Estimates, from a fitted model

For each compound: ML-estimated volume per atom [Å³]; ML-estimated Debye temperature [K]; ML-estimated CTE [10⁻⁶/K]; ML-estimated thermal conductivity [W/(m K)]
Ti5WC6: 10.34 800 7.6 29.5
CoH2 (Fm-3m): 5.77 607 16 25.8
K2Li4MoO6: 13.32 395 24 1.88
NiSe2Cu: 17.91 239 12 8.5
Mn0.8Fe0.2O: 10.95 472 11 4.60
AlPC3Cl3O8: 17.34 278 23 2.48
NaH8N2O: 9.12 369 28 2.10
ScTeO3F0.8Cl0.2: 15.13 307 12 1.75
Sc3Sn3O10F: 11.71 552 7.9 3.74
Er2Pd12As7 (P-6): 16.28 226 14 6.3
CaFe2Si2O7: 11.68 526 9 2.38
K5Zn4Si5H4S17N: 22.0 267 21 1.02
GaBS3: 19.45 324 10 3.52
C6H15V2ON3: 8.91 357 25 2.06
KCoPHO5: 11.61 427 15 2.46
K2Cu3C4S10: 21.0 225 25 1.24